Crystal; Space group; Method; Daylight through a 10 nm film [%]
ordered SrAl₀.₈Ga₀.₂; #123; ML-r2SCAN; 33.1
Pr₁₀Sc₄Ta₂Al₃Ni₆Sn₁₅; #8; ML-r2SCAN; 23.7